# Properties predicted by machine learning for known or invented materials (not first-principles results)

Sr5Sb2Te2 (Cmce), neutral vacant strontium site (VSr), at the Sr-rich extreme by ML-DFT (r2SCAN) => defect formation energy 3.02 eV